Machine-learning estimates, not calculations

| compound | system | functional | E_B (neutral) [eV] |
|---|---|---|---|
| monoclinic HfO2 | tungsten atom occupying a hafnium site paired with a chromium atom at an interstitial site | surrogate HSE06 | 0.62 |